Estimates from a network trained on simulations for real and hypothetical materials (not calculations)

Rb2Mg3SiP4 (space group Ibam); ML-r²SCAN; magnetic moment per atom: 0.000 μB/atom
V4BTe8 (space group P41); ML-r²SCAN; magnetic moment per atom: 0.454 μB/atom